Estimates from a network trained on simulations for real and hypothetical materials (not first-principles results):

formula & theory & remark & mean cationic coordination number ⟨CN⟩ \\
\hline
Si0.5La0.39Zr0.11O0.9N0.6 glass & ML-r²SCAN+rVV10 & a learned potential made the glass & 5.38 \\
Hf0.51Sc0.33Zr0.16O1.14N0.46 glass & ML-r²SCAN+rVV10 & a learned potential made the glass & 5.94 \\
ZrO2–SiO2–HfO2 glass (71 mol% ZrO2, 23 mol% SiO2, 6 mol% HfO2) & ML-r²SCAN+rVV10 & a learned potential made the glass & 5.89 \\
SnO2–GeO2–Al2O3 glass (67.4 mol% SnO2, 29 mol% GeO2, 3.6 mol% Al2O3) & ML-r²SCAN+rVV10 & a learned potential made the glass & 5.45 \\
SiO2–BaO–B2O3 glass (73.2 mol% SiO2, 23.7 mol% BaO, 3.1 mol% B2O3) & ML-r²SCAN+rVV10 & a learned potential made the glass & 4.70 \\
amorphous Sn74Ga13Hf7Si6 oxide & ML-r²SCAN+rVV10 & a learned potential made the glass & 5.68 \\
ZrO2–TiO2–Ta2O5 glass (60.5 mol% ZrO2, 31.4 mol% TiO2, 8.1 mol% Ta2O5) & ML-r²SCAN+rVV10 & a learned potential made the glass & 6.23 \\
ZrO2–Sc2O3 glass (85.1 mol% ZrO2, 14.9 mol% Sc2O3) & ML-r²SCAN+rVV10 & a learned potential made the glass & 6.41 \\
TiO2–Nb2O5–SiO2 glass (63 mol% TiO2, 21.2 mol% Nb2O5, 15.8 mol% SiO2) & ML-r²SCAN+rVV10 & a learned potential made the glass & 5.31 \\
amorphous Zr53Ba47 oxide & ML-r²SCAN+rVV10 & a learned potential made the glass & 6.29 \\
In2O3-Ga2O3-SnO2 glass (molar ratio 63.7:13.3:23) & ML-r²SCAN+rVV10 & a learned potential made the glass & 5.54 \\
Si0.56B0.29Al0.15O1.29N0.32 glass & ML-r²SCAN+rVV10 & a learned potential made the glass & 3.69 \\
ZnO–GeO2–Al2O3 glass (69.4 mol% ZnO, 28.6 mol% GeO2, 2 mol% Al2O3) & ML-r²SCAN+rVV10 & a learned potential made the glass & 4.29 \\
amorphous Si53In34Mg13 oxide & ML-r²SCAN+rVV10 & a learned potential made the glass & 4.62 \\
Si0.74B0.26O0.9N0.65 glass & ML-r²SCAN+rVV10 & a learned potential made the glass & 3.70 \\
Al2O3–SiO2–P2O5–Nb2O5 glass (28.8 mol% Al2O3, 48.5 mol% SiO2, 18.2 mol% P2O5, 4.5 mol% Nb2O5) & ML-r²SCAN+rVV10 & a learned potential made the glass & 4.17 \\
MgO–TiO2 glass (58 mol% MgO, 42 mol% TiO2) & ML-r²SCAN+rVV10 & a learned potential made the glass & 5.29 \\
amorphous Hf62Lu19Co11Ta8 oxide & ML-r²SCAN+rVV10 & a learned potential made the glass & 6.17 \\
Al2O3–In2O3–SnO2–K2O glass (33.6 mol% Al2O3, 26.7 mol% In2O3, 27.6 mol% SnO2, 12.1 mol% K2O) & ML-r²SCAN+rVV10 & a learned potential made the glass & 5.29 \\
W0.6Zr0.4O2.19N0.27 glass & ML-r²SCAN+rVV10 & a learned potential made the glass & 5.55 \\
La2O3–Sc2O3–ZrO2 glass (39.1 mol% La2O3, 34.8 mol% Sc2O3, 26.1 mol% ZrO2) & ML-r²SCAN+rVV10 & a learned potential made the glass & 6.32 \\
ZnO–ZrO2 glass (56 mol% ZnO, 44 mol% ZrO2) & ML-r²SCAN+rVV10 & a learned potential made the glass & 5.22 \\
La2O3–TeO2–TiO2 glass (43.9 mol% La2O3, 47.5 mol% TeO2, 8.6 mol% TiO2) & ML-r²SCAN+rVV10 & a learned potential made the glass & 5.86 \\
In2O3–SiO2–MgO–WO3 glass (52.7 mol% In2O3, 27.5 mol% SiO2, 10.7 mol% MgO, 9.2 mol% WO3) & ML-r²SCAN+rVV10 & a learned potential made the glass & 5.29 \\